amorphous Sn56Al33Ge11 oxide | ML-r2SCAN+rVV10 (remark: a learned potential made the glass) | elastic modulus (E): 136 GPa
GaAs1−xSbx (x = 0.375)/In0.3125Al0.6875As0.8125Sb0.1875 heterostructure, coherently strained to (001)-oriented InAs | ML-HSE06 with spin–orbit coupling (remark: this method failed a lab check) | barrier height for holes going from GaAs0.625Sb0.375 to In0.3125Al0.6875As0.8125Sb0.1875: 0.47 eV
Pd2MgRb2O6 (C2/m) | ML-HSE | predicted band gap: 3.12 eV
YCu5 on Ge(110) | ML-r2SCAN with HSE06 band edges (remark: this method failed a lab check) | ΦBn: 0.45 eV
TiAl2Te5 (001) surface (Cmcm) | ML-r2SCAN+rVV10 | specific surface energy: 0.15 J m-2
InW2O5 (P-1) | ML-r2SCAN+rVV10 | ΔHf: -1.95 eV/atom
Ti2ScO (001) surface (P4/nmm) | ML-r²SCAN | specific surface energy: 1.19 J m-2
W2NiPt3 (Pmmm) | ML-r²SCAN | predicted band gap: 0.00 eV
SrHf (Pm-3m) | ML-r²SCAN | ρ(300 K): 45.9 uOhm cm
U2Eu3O10 (C2/m) | ML-r²SCAN | shear modulus of elasticity: 68 GPa
(SiO2)0.76(HfO2)0.24 glass | ML-r2SCAN+rVV10 (remark: a learned potential made the glass) | volumetric mass density: 3.63 g cm⁻³
DyCu7Ag2Au2 (P-1), (-121) surface | ML-RPBE | vacuum work function: 4.12 eV
C6H4PdF3N2Se (P-1) | ML-r2SCAN+rVV10 | conduction-band effective mass: 4.6 m_0
HgxZn1−xSe (x = 0.3125)/InAs heterostructure, coherently strained to (001)-oriented InP | ML-HSE06 with spin–orbit coupling (remark: this method failed a lab check) | barrier height for holes going from Hg0.3125Zn0.6875Se to InAs: -0.64 eV
Ga15CuY16O48 (P-1) | ML-r²SCAN (remark: without LO-TO splitting) | maximum zone-center phonon frequency (no LO-TO splitting): 694 cm-1
AgPd3La2P4 (P-4m2) | ML-r²SCAN | intraband plasma frequency: 3.40 eV